Crystal, Symmetry, Method, WF [eV]
monoclinic Pt4Ge2Bi3(0 0 1) slab, C2/m, ML-r2SCAN, 4.1